# A fitted model's guesses for materials that may not exist (not calculations)

## NbBe4B [P6/mmm]
ML-r²SCAN results
D(E_F): 0.206 per eV per atom

## SrLa4Co2 [P-1]
ML-r²SCAN results
D(E_F): 0.85 per eV per atom